At the ML-DFT-r2SCAN level, Y5AgPb3 [P6_3/mcm, No. 193] shows a daylight through a 10 nm film of 28.3 %. According to ML-r2SCAN+U, MgZn3O6 [R3] has a gap slope with pressure of 6 meV/GPa. According to ML-DFT-r2SCAN, BaCaZn2F8 [I-4, No. 82] (T = 300 K) has a lattice thermal conductivity in 100 nm grains of 1.12 W/(m K). According to ML-DFT-r2SCAN, AgTm5S8 [P-42m, No. 111] (T = 300 K) has a median lifetime (heat carriers) of 11.0 ps.